These calculated values have been blurred a little, so none is exact

{"formula": "4H-SiC", "sg": "P63mc", "case": "1NN complex of the Mg-on-Si substitution with substitutional Si on the C site", "xc": "approximate HSE06", "complex binding energy for total charge +3 [eV]": 4.45}
{"formula": "diamond cubic Si", "sg": "Fd-3m", "case": "complex of a Pt atom occupying a Si site and a C_i interstitial", "xc": "approximate HSE06", "remark": "Pt_Si–C_i(0) can rearrange into a lower defect; the host may rearrange around Pt_Si–C_i(0); Pt_Si–C_i can rearrange into a lower defect", "depth of the +1/0 level below the CBM [eV]": 0.69}
{"formula": "wurtzite AlN", "case": "Al vacancy and one Zn atom in place of a host Al atom side by side", "xc": "approximate HSE06", "remark": "Zn_Al–v_Al can rearrange into a lower defect; v_Al can rearrange into a lower defect", "pair binding energy at total charge 0 [eV]": 0.71}
{"formula": "Hf0.5Zr0.5O2 in hafnia's polar orthorhombic form, with Hf and Zr in alternate (001) planes", "case": "nearest-neighbor pair of W on the Hf site and Mg replacing a Hf atom", "xc": "approximate HSE06", "pair binding energy at total charge 0 [eV]": 1.45}
{"formula": "α-quartz SiO2", "sg": "P3221", "case": "complex of C on the O site and a N atom occupying an O site", "xc": "approximate HSE06", "ε(+1/0) above the valence band maximum [eV]": 3.12}
{"formula": "wurtzite GaN", "sg": "P63mc", "case": "Be on Ga's site next to Mn on Ga's site", "xc": "approximate HSE06", "-1/-2 level, VBM-referenced [eV]": 1.83}
{"formula": "MoS2", "case": "mobile interstitial In carrying total charge +1, bulk 2H", "xc": "approximate HSE06", "remark": "r2SCAN's barrier changed by -0.25 eV from the smaller supercell to the larger, so it may not be converged in the cell's size", "migration barrier (within the (0 0 1) plane) [eV]": 1.38}
{"formula": "crystalline InGaZnO4, with Ga and Zn ordered in rows", "case": "single O vacancy and one Si atom in place of a host Ga atom on neighbouring sites", "xc": "approximate HSE06", "energy lowering upon pairing, Si_Ga(+1) + v_O(0) → Si_Ga–v_O(+1) [eV]": 0.15}
{"formula": "ferroelectric orthorhombic HfO2", "case": "La_Hf substitutional defect directly beside the Ta_Hf substitutional defect", "xc": "approximate HSE06", "E_B (neutral) [eV]": 4.27}
{"formula": "BN", "case": "-2 state of vacancy-assisted Sn on B sites (with V_B), zinc-blende", "xc": "approximate HSE06", "hopping barrier for long-range diffusion (in all three dimensions) [eV]": 4.38}
{"formula": "rhombohedral LaAlO3", "case": "fluorine in place of one oxygen atom next to hafnium on the aluminum site", "xc": "approximate HSE06", "defect-pair binding energy for F_O(+1) + Hf_Al(+1) → F_O–Hf_Al(+2) [eV]": -0.42}
{"formula": "alpha-Al2O3", "case": "yttrium in place of one aluminum atom paired with the aluminum vacancy", "xc": "approximate HSE06", "remark": "Y_Al–v_Al can rearrange into a lower defect; v_Al can rearrange into a lower defect", "pair binding energy for a Fermi level at the conduction band's bottom [eV]": 0.31}
{"formula": "A-type La2O3", "case": "complex of a Ge_La substitution and a vacant O site", "xc": "approximate HSE06", "binding energy (positive if they attract) (Ge_La(-1) + v_O(+2) → Ge_La–v_O(+1)) [eV]": 1.54}
{"formula": "InP", "sg": "F-43m", "case": "Ru_i with charge 0, zinc-blende, unpaired electrons: 2", "xc": "approximate HSE06", "migration barrier (in all three dimensions) [eV]": 0.1}
{"formula": "2H-WSe2", "case": "W vacancy beside a Re atom occupying a W site", "xc": "approximate HSE06", "remark": "the donor level of Re_W is probably too deep", "binding energy at E_F = mid-gap [eV]": 0.9}
{"formula": "tetragonal SrTiO3", "sg": "I4/mcm", "case": "La in place of one Sr atom next to a vacancy on the Sr site", "xc": "approximate HSE06", "remark": "sensitive to the host's soft mode; the perfect host can distort, which the reference lacks; La_Sr–v_Sr(+1) has rearranged away from the named sites; the host may rearrange around La_Sr–v_Sr(+1)", "position of the +1/-1 level above the VBM [eV]": -0.01}
{"formula": "α-Ge", "case": "1NN complex of the Ge monovacancy with an interstitial F atom", "xc": "approximate HSE06", "pair binding energy (v_Ge(0) + F_i(-1) → v_Ge–F_i(-1)) [eV]": 1.55}
{"formula": "litharge-type SnO", "case": "Ge_int(0)", "xc": "approximate r2SCAN", "diffusion barrier (within the (0 0 1) plane) [eV]": 0.19}
{"formula": "bulk 2H-WS2", "case": "complex of molybdenum in place of one tungsten atom and nitrogen in place of one sulfur atom", "xc": "approximate HSE06", "binding energy when E_F lies at mid-gap [eV]": -0.05}
{"formula": "zinc-blende ZnSe", "case": "Li_Zn substitution paired with a Se vacancy", "xc": "approximate HSE06", "binding energy (positive if they attract) (Li_Zn(-1) + v_Se(+2) → Li_Zn–v_Se(+1)) [eV]": 1.44}
{"formula": "beta-Ga2O3", "case": "Al on Ga's site next to Ti on Ga's site", "xc": "approximate HSE06", "binding energy, neutral complex from neutral partners [eV]": 0.12}
{"formula": "zinc-blende GaP", "case": "1NN complex of a vacancy on the P sublattice with a single Ga vacancy", "xc": "approximate HSE06", "transition level above valence band (+2/+1) [eV]": 0.25}
{"formula": "bixbyite Y2O3", "case": "Hf substituting for Y and a vacancy left by a missing O atom side by side", "xc": "approximate HSE06", "thermodynamic 0/-1 level above the valence band [eV]": 5.19}
{"formula": "monoclinic ZrO2", "case": "Mg on Zr's site next to Nb on Zr's site", "xc": "approximate HSE06", "binding energy (positive if they attract) (Mg_Zr(-2) + Nb_Zr(+1) → Mg_Zr–Nb_Zr(-1)) [eV]": 0.43}